| Formula | Symmetry | Theory | Average electron effective mass [m_0] |
|---|---|---|---|
| radium cerium manganese selenide (RaCe2MnSe5) | I4/mcm | ML-r2SCAN meta-GGA | 1.55 |
| potassium lead manganese fluoride (K2PbMnF6) | Fm-3m | ML-r2SCAN+U | 0.79 |
| sodium magnesium zinc antimonide (Na2MgZnSb2) | Ibam | ML-r2SCAN+rVV10 | 0.41 |
| C8F9FeO5 | P-1 | ML-r2SCAN+rVV10 | 15.7 |
| Ba4Ge3S9Cl2 | P63 | ML-r2SCAN+rVV10 | 0.85 |
| tin tungsten fluoride (SnWF6) | R-3 | ML-r2SCAN+U | 21.4 |
| gallium tantalum oxide (Ga11Ta3O24) | R3 | ML-r2SCAN meta-GGA | 0.56 |
| Ca2ClF3 | P-3m1 | ML-r2SCAN+rVV10 | 0.65 |
| barium bismuth palladium oxide (BaBi2PdO6) | R3 | ML-r2SCAN meta-GGA | 1.18 |
| TaCrO3(IO3) | P21 | ML-r2SCAN+rVV10 | 2.29 |
| BaSr2SeO6 | R-3 | ML-r2SCAN meta-GGA | 0.66 |
| RhF6 | Pnma | ML-HSE06 with spin-orbit coupling where it matters, over all directions | 12.9 |
| yttrium tin telluride (Y2SnTe4) | C2/m | ML-r2SCAN+rVV10 | 0.39 |
| AlVO4 | Cmcm | ML-r2SCAN meta-GGA | 4.7 |
| thallium gadolinium tungsten oxide (TlGdW2O8) | I-4 | ML-r2SCAN meta-GGA | 2.04 |
| Ca3MgTa3PO14 | C2/m | ML-r2SCAN meta-GGA | 1.39 |
| Nb2ZnCu2Sb2O13 | Cmce | ML-r2SCAN meta-GGA | 2.76 |
| C12H10O2 | P21/c | ML-r2SCAN+rVV10 | 4.0 |
| LiAlIn2H2F12 | Pm | ML-r2SCAN meta-GGA | 0.66 |
| Fr2AgSb | Cmcm | ML-r2SCAN+rVV10 | 0.30 |
| ScNbBiAsO7 | P21 | ML-r2SCAN+rVV10 | 1.44 |
| K2SnTe3O12 | R-3m | ML-r2SCAN meta-GGA | 0.35 |
| C3H7N3O4S | P21/c | ML-r2SCAN+rVV10 | 6.6 |
| CeMnAsO | P4/nmm | ML-r2SCAN meta-GGA | 4.6 |
| Ca3FeCdS5 | Cm | ML-r2SCAN, without spin-orbit coupling, over all directions | 6.8 |
| Zn(HF2)2 | Fddd | ML-r2SCAN meta-GGA | 0.55 |
| Sr9GdAl2In3O18 | P-1 | ML-r2SCAN meta-GGA | 0.44 |
| La2TmH2BrO5 | P21/m | ML-r2SCAN+rVV10 | 1.36 |
| potassium scandium plutonium chloride (KScPuCl6) | P-31c | ML-r2SCAN+rVV10 | 16.0 |
| rubidium sodium gallium selenide (RbNa3Ga4Se6) | C2/m | ML-r2SCAN+rVV10 | 0.248 |
| BaZn3(BO3)2F2 | P-3 | ML-r2SCAN meta-GGA | 0.48 |
| potassium magnesium zinc selenide (K15MgZnSe11) | R3m | ML-r2SCAN+rVV10 | 2.8 |